| compound | space group | functional | remark | result |
|---|---|---|---|---|
| HoOs₂Al₂B | P4/mmm, No. 123 | ML-r2SCAN meta-GGA | 4f levels left out | estimated bandgap energy 0.00 eV |
| MgB₂ in contact with AlGaN₂(0001̄) | - | ML-r2SCAN with HSE06 band edges | this method failed a lab check | n-type SBH 1.11 eV |